Approximate values from a learned model for known or invented materials (not calculations).

When CaFeAs3Pd6W5N7 (Cmcm) is calculated with ML-DFT (r2SCAN), the bulk modulus is 194 GPa.
We ran ML-DFT (r2SCAN) on orthorhombic Ta2Au3Ge3 (Immm) and found that its bulk modulus is 144 GPa.
When monoclinic C9H13ClCuN2O3 (P21) is calculated with ML-r²SCAN+rVV10, the bulk modulus is 15.8 GPa.
When orthorhombic La3Ho7 (Cmmm) is calculated with ML-DFT (r2SCAN), the bulk modulus is 33.8 GPa.